Estimated by a model fitted to DFT

surrogate r²SCAN+rVV10 run on orthorhombic TiGe2 (111)/orthorhombic Sn2S3 (001) interface (remark: this method failed a lab check: work of separation) finished: ideal work of separation = 0.44 J m⁻²